Approximate values from a learned model for real and hypothetical materials (not first-principles results):

RbCaVO<sub>4</sub> in Cmcm / ML-r2SCAN meta-GGA / effective mass of electrons 3 m_e
C<sub>5</sub>H<sub>10</sub>FTaO in P2<sub>1</sub>2<sub>1</sub>2<sub>1</sub> / ML-r²SCAN+rVV10 / effective mass of electrons 10 m_e
Rb<sub>3</sub>PoF in Pm-3m / ML-r²SCAN+rVV10 / effective mass of electrons 0.24 m_e
C<sub>13</sub>H<sub>13</sub>NO<sub>2</sub> in P2<sub>1</sub> / ML-r²SCAN+rVV10 / effective mass of electrons 6 m_e
LuNbO4 in P63/mmc / ML-r2SCAN meta-GGA / effective mass of electrons 1.4 m_e
C12H28N12O2 in P-1 / ML-r²SCAN+rVV10 / effective mass of electrons 6 m_e
Pb<sub>2</sub>Se(CSe<sub>3</sub>) in P2<sub>1</sub>2<sub>1</sub>2<sub>1</sub> / ML-r2SCAN meta-GGA / effective mass of electrons 0.7 m_e
Ga4Te5S in P21 / ML-r²SCAN+rVV10 / effective mass of electrons 0.4 m_e